Calculated results with some random noise added

wurtzite gallium nitride, Ru_i diffusion, q = +2 by approximate r²SCAN (remark: At the highest saddle the closed shell isn't the lowest electronic state; If the spin changes on the way, to 2 unpaired electrons, the barrier in r2SCAN could be as low as 2.25 eV; If the spin changes on the way, to 2 unpaired electrons, the barrier in HSE06 could be as low as 2.46 eV) -> 2D migration barrier in the (0 0 1) plane 3.14 eV
orthorhombic HfO2 (hafnium oxide) (Pca21, #29), C on the O site neighboring Ta on the Hf site by approximate HSE06 (remark: some electrons of C_O–Ta_Hf(-7) may be the host's own; C_O–Ta_Hf(-7) may not be converged; some electrons of Ta_Hf(-5) may be the host's own; Ta_Hf(-5) may not be converged) -> Eb (C_O′′ + Ta_Hf′′′′′ ⇌ (C_O-Ta_Hf)′′′′′′′, energy cost of separating the pair) -0.62 eV
θ-Al2O3 (C2/m), Ga on Al's site next to a vacancy of O by approximate HSE06 (remark: Ga_Al–v_O(+2) has rearranged away from the named sites) -> Eb (Ga_Al^× + V_O^•• ⇌ (Ga_Al-V_O)^••, energy cost of separating the pair) -0.11 eV
monoclinic HfZrO4 (HZO) (Pc, #7), Mg on the Hf site, an ordered alloy by approximate HSE06 (remark: the host may rearrange around Mg_Hf(+1); a lower state of Mg_Hf(+1) may be missing; the host may rearrange around Mg_Hf(0)) -> (+/0) defect level above the top of the valence band 1.01 eV